| compound | symmetry | case | method | workfunction [eV] |
|---|---|---|---|---|
| orthorhombic Ni₂RhRu | Cmcm | (110) surface plane | ML-r2SCAN meta-GGA | 4.78 |